Estimates for ideal, clean interfaces

surrogate r²SCAN+rVV10 predicts that TaS2(0001) on BaMoO3(100) has a work of separation W_sep of 1.7 J m⁻².
surrogate r²SCAN+rVV10 gives WS2(0001) on PbSe(111) a work of separation W_sep of 0.3 J m⁻².
surrogate r²SCAN+rVV10 gives KLaO2(10-14) on NaRhO2(0001) a work of separation W_sep of 0.6 J m⁻².
surrogate r²SCAN+rVV10 predicts that CuS2(100) on Co2FeAl(110) has a work of separation W_sep of 2.2 J m⁻².
surrogate r²SCAN+rVV10 gives Pt2Te3(0001) on ScAl3(100) a work of separation W_sep of 1.1 J m⁻².
surrogate r²SCAN+rVV10 gives MgIn2S4(100) on In2S3(001) a work of separation W_sep of 0.4 J m⁻².
surrogate r²SCAN+rVV10 predicts that TiSi(110) on V3Sn(100) has a work of separation W_sep of 4 J m⁻².
surrogate r²SCAN+rVV10 predicts that Co2MnGe(100) on ZnSb2O6(100) (remark: this method failed a lab check: work of separation) has a work of separation W_sep of 2.9 J m⁻².
surrogate r²SCAN+rVV10 predicts that Cmcm ScGe(010) on P6222 NbSi2(0001) has a work of separation W_sep of 2.8 J m⁻².
surrogate r²SCAN+rVV10 gives PtAl(111) on ScVO4(100) (remark: this method failed a lab check: work of separation) a work of separation W_sep of 1.1 J m⁻².
surrogate r²SCAN+rVV10 predicts that CaAg(010) on FeF2(110) (remark: this method failed a lab check: work of separation) has a work of separation W_sep of 2.2 J m⁻².
surrogate r²SCAN+rVV10 gives BaSnO3(100) on PbTe(100) a work of separation W_sep of 0.8 J m⁻².